C15H12O2 (No. 4) by ML-GW (G₀W₀@r2SCAN) -> predicted VBM–CBM gap 4.7 eV
Tc2CP (No. 194) by ML-r²SCAN -> Drude plasma frequency 4.9 eV
Mg (0001) covered by Sn (100) by ML-r2SCAN+rVV10 (remark: this method failed a lab check) -> work of separation 1.2 J/m2
CsBa4Si5 (No. 63) by ML-r2SCAN+rVV10 -> predicted VBM–CBM gap 0.0 eV
1L-GaSe supported on ZrN (100) by ML-r2SCAN+rVV10 -> unrelaxed interfacial cleavage energy 1.2 J/m2
Cs2Li2HfPo4 (C222) by ML-r2SCAN+rVV10 -> formation energy from the elements -1.0 eV/atom
InRuSbO6 (No. 102), Ni_In by an ML model of the study of a defect (r2SCAN, against HSE06's band edges, with one trapped carrier's self-interaction removed) (remark: further charges may be stable) -> E_form (mid-gap Fermi level, growth conditions favoring the defect) 0.5 eV
Cu9Ni3Pd2Se15 (P-43m) by ML-r²SCAN (remark: without LO-TO splitting) -> highest phonon wavenumber at q = 0 (without LO–TO splitting) 264 cm^-1
(Ba,Nd)Ox-inserted amorphous SiO2/HfO2 (inserted cations: 50% Ba, 50% Nd) by ML-r²SCAN (remark: a learned potential made the glass; this method failed a lab check; the HfO2 is largely crystalline) -> gate threshold voltage shift -1.04 V
AcNiZn2 (No. 62) by ML-r²SCAN -> modulus of elasticity in shear 26 GPa
Sr2ZnS3 (No. 62) by ML-r²SCAN -> ε∞ (r2SCAN) 4.9
Ba2PtInO6 (No. 225) by ML-r²SCAN -> predicted VBM–CBM gap 0.0 eV
amorphous Hf41Mg33Si26 oxide by ML-r²SCAN (remark: a learned potential made the glass) -> ΔEf -3.1 eV/atom
CsK5O3 (No. 216) by ML-r2SCAN+rVV10 -> predicted VBM–CBM gap 1.9 eV
Hf2ScCr2N4 (P-62m) by ML-HSE06 -> predicted VBM–CBM gap 0.0 eV
NaBr (110) on a SnO2 (100) substrate by ML-r2SCAN+rVV10 with HSE06 band edges -> valence band offset of NaBr with respect to SnO2 0.9 eV